Estimates, from a fitted model

For each compound: ML-estimated band gap [electron volts]; ML-estimated melting point [K]; ML-estimated enthalpy of formation [eV/atom]
La3ScCuSe7 is 1.36 1600 -1.9
Zn0.97Cd0.03Te [F-43m, #216] is 2.24 1500 -0.60
Ir0.134Sr0.536S2 is 1.75 1100 -1.1
cesium calcium phosphate is 7.36 1600 -3.0
Bi1.6Sb0.4Te1.7S1.3 is 0.25 910 -0.22
Ba4TeSeS2 is 3.17 2000 -2.3
Ba3LuSe4Cl is 2.92 1800 -2.3
NaLa2MgAs2P is 1.01 1600 -1.2